Calculated results with some random noise added

Q: What does approximate HSE06 give for antimony migration by the interstitial mechanism in SrTiO3 (space group I4/mcm) (tetragonal, charge +5)?
A: The activation energy for migration (in all three dimensions) is 3.91 eV.

Q: What does approximate HSE06 give for diffusing Na interstitials with charge +1 in Hf0.5Zr0.5O2 in hafnia's polar orthorhombic form, with Hf and Zr in alternate (001) planes?
A: The migration barrier (along [1 0 0]) is 2.28 eV.

Q: What does approximate HSE06 give for Ti on the Zr site paired with a Zr vacancy with charge -4 in monoclinic ZrO2?
A: The migration enthalpy (along [0 0 1]) is 1.88 eV.

Q: What does approximate HSE06 give for the Fe interstitial in the +3 charge state in hexagonal La2O3 (unpaired electrons: 5) (remark: The lowest form's or the saddle's largest moves, in the smaller cell and then in HSE06, add up to over 0.8 Å, so HSE06's value is less sure)?
A: The migration barrier (within the (0 0 1) plane) is 0.7 eV.

Q: What does approximate r2SCAN give for H interstitial with charge +1 in In0.5Ga0.5As, with In and Ga in alternate (001) planes (the real alloy is mostly random)?
A: The migration barrier (along [0 1 0]) is 0.9 eV.

Q: What does approximate r2SCAN give for Sn migration by the interstitial mechanism in TiO2 (space group I41/amd) (anatase, charge +4) (remark: In r2SCAN a form with the displaced host atom further from the guest, or the host further rearranged, lies up to 0.2 eV below the lowest compact form)?
A: The migration energy (in all three dimensions) is 1.89 eV.

Q: What does approximate r2SCAN give for the +2 state of interstitially diffusing Ge in MgO (rock-salt)?
A: The energy barrier for diffusion (excluding formation) (in all three dimensions) is 1.36 eV.

Q: What does approximate r2SCAN give for S_O–V_O pair with charge 0 in Y3Al5O12 (space group Ia-3d) (garnet) (remark: At the highest saddle the closed shell isn't the lowest electronic state)?
A: The hopping barrier for long-range diffusion (along [1 -1 -1]) is 3.58 eV.